Machine-learning estimates, not calculations

Calculations on NbPd3(001) on a Pd3Sn(100) substrate with ML-predicted r²SCAN+rVV10 yield a work of separation (WoS) of 5.36 J m-2.
With ML-predicted r²SCAN+rVV10, we obtain for YbSi2(10-11) on a NdOCl(001) substrate (remark: this method failed a lab check: work of separation) a work of separation (WoS) of 0.42 J m-2.
With ML-predicted r²SCAN+rVV10, we obtain for P6/mmm TaB2(0001) on P42/mnm RuO2(101) a work of separation (WoS) of 5.12 J m-2.
With ML-predicted r²SCAN+rVV10, we obtain for MoP(10-10) on a FePd(101) substrate a work of separation (WoS) of 3.34 J m-2.
Calculations on MgBe2N2(10-11) on a Ba2PbO4(110) substrate with ML-predicted r²SCAN+rVV10 yield a work of separation (WoS) of 1.09 J m-2.
Calculations on Be(0001) on ZnGa2O4(001) (spinel structure) with ML-predicted r²SCAN+rVV10 (remark: this method failed a lab check: a work of adhesion's change between two substrates) yield an interfacial cleavage energy of 1.06 J m-2.
Calculations on Hf3Te2(001) on a NiSi2(111) substrate with ML-predicted r²SCAN+rVV10 yield a work of separation (WoS) of 0.45 J m-2.
With ML-predicted r²SCAN+rVV10, we obtain for Fe(110) on a RbTbS2(10-14) substrate (remark: this method failed a lab check: work of separation) a work of separation (WoS) of 1.57 J m-2.
With ML-predicted r²SCAN+rVV10, we obtain for TiH2(112) on a CsH(110) substrate (remark: this method failed a lab check: work of separation) a work of separation (WoS) of 1.02 J m-2.
Calculations on Cu2GeTe3(121) on a NbPd3(112) substrate with ML-predicted r²SCAN+rVV10 yield a work of separation (WoS) of 2.19 J m-2.
With ML-predicted r²SCAN+rVV10, we obtain for P-6m2 WC(10-10) on Immm V3B4(001) a work of separation (WoS) of 6.67 J m-2.
Calculations on Cu3TaTe4(100) on an AlInP2(001) [zincblende (100)] substrate with ML-predicted r²SCAN+rVV10 yield a work of separation (WoS) of 0.98 J m-2.
Calculations on I41/amd Mo2N(101) on Im-3m Li(110) with ML-predicted r²SCAN+rVV10 yield a work of separation (WoS) of 2.56 J m-2.
Calculations on P63/mmc Ti2AlN(0001) on C2/m NiPS3(001) with ML-predicted r²SCAN+rVV10 (remark: this method failed a lab check: work of separation) yield a work of separation (WoS) of 3.3 J m-2.
With ML-predicted r²SCAN+rVV10, we obtain for Rb2S3(110) on a Sb2Te3(0001) substrate a work of separation (WoS) of 0.24 J m-2.
With ML-predicted r²SCAN+rVV10, we obtain for the Os(0001)/olivine-structured BeAl2O4(100) interface (remark: this method failed a lab check: a work of adhesion's change between two substrates) an interfacial cleavage energy of 1.57 J m-2.
With ML-predicted r²SCAN+rVV10, we obtain for Tc(10-11) on a Mo3Si(100) substrate a work of separation (WoS) of 5.2 J m-2.
Calculations on body-centered cubic W(111) on a rhombohedral LaAlO3(10-11) substrate with ML-predicted r²SCAN+rVV10 (remark: this method failed a lab check: work of separation) yield a work of separation (WoS) of 1.5 J m-2.
Calculations on the CuZn(110)/lithium niobate-structured LiNbO3(11−20) interface with ML-predicted r²SCAN+rVV10 (remark: this method failed a lab check: a work of adhesion's change between two substrates) yield an interfacial cleavage energy of 0.74 J m-2.
Calculations on Al(110) on a SrN2O6(110) substrate with ML-predicted r²SCAN+rVV10 (remark: this method failed a lab check: work of separation) yield a work of separation (WoS) of 1.82 J m-2.
With ML-predicted r²SCAN+rVV10, we obtain for Nb2O5(100) on a BiAlO3(11-20) substrate a work of separation (WoS) of 1.16 J m-2.
With ML-predicted r²SCAN+rVV10, we obtain for YPt2(100) on a SiTe2(01-11) substrate a work of separation (WoS) of 2.25 J m-2.
With ML-predicted r²SCAN+rVV10, we obtain for Ba4Sb2O(001) on a polar orthorhombic ZrO2(100) substrate a work of separation (WoS) of 0.91 J m-2.
With ML-predicted r²SCAN+rVV10, we obtain for Nb(100) on a Bi(0001) substrate a work of separation (WoS) of 2.2 J m-2.